Properties predicted by machine learning (not calculations):

Formula  Space group  Theory  Effective mass of electrons [m₀]
PbPd₂LiNaO₆  #1  ML-r²SCAN  1.29
ordered Rb₀.₅K₀.₅O₂  #12  ML-r²SCAN  4.2
Co₄Sc₆Se₃Br₁₃  #59  ML-r2SCAN+rVV10  5.7
PdErAs  #216  ML-r²SCAN  0.179
SrGeRuO₅  #15  ML-r²SCAN  1.42
Hf₂Sc₂O₅Se₂  #139  ML-r²SCAN  0.90
Sr6ScCr(GaO3)6  R-3  ML-r2SCAN+U  0.46
RbScCr2O8  P-1  ML-r2SCAN+U  3.9
C20H36N4O4P2S4  P-1  ML-r2SCAN+rVV10  5.7
Na₂CoS₂O₆  #12  ML-r²SCAN  24.4
OsDy₆O₁₂  #148  ML-r2SCAN+rVV10  6.5
BeHI  #36  ML-r2SCAN+rVV10  0.61
GaAlMnTe₄  #15  ML-r2SCAN+rVV10  0.39
BiCuCeKBr₁₄  #166  ML-r2SCAN+rVV10  4.8
TiRb₂Cl₅Br  #107  ML-r2SCAN+rVV10  2.70
C₁₄H₇ClN₄O₅  #2  ML-r2SCAN+rVV10  7.6
In₃LaO₆  #206  ML-r²SCAN  0.29
TiBaN₂  #129  ML-r²SCAN  0.38
Li4ZnP2  I-42m  ML-r2SCAN+rVV10  0.42
Li3AsO4  P2/c  ML-r²SCAN  0.62
BaP2TeO8  R32  ML-r²SCAN  2.9
LaMo₃B₄O₁₂  #155  ML-r2SCAN+U  8.4
TiCuO₃  #2  ML-r²SCAN  4.7
CdCs₂I₄  #11  ML-r2SCAN+rVV10  0.44
Sc₂Se₃N₆  #167  ML-r2SCAN, over all directions  1.35
TiCsP₂Se₈  #9  ML-r2SCAN+rVV10  2.8
C₁₁H₁₂Ag₂O₉  #2  ML-r2SCAN+rVV10  4.8
Pu₃SrTl₄O₁₂  #229  ML-r²SCAN  3.6
ScAu₃S₃  #156  ML-r²SCAN  0.52
K3Mg2NiF9  P-3m1  ML-r2SCAN+U  26.6
CsSmS2  P63/mmc  ML-r²SCAN  0.52
HfGe₂O₄  #135  ML-r²SCAN  0.76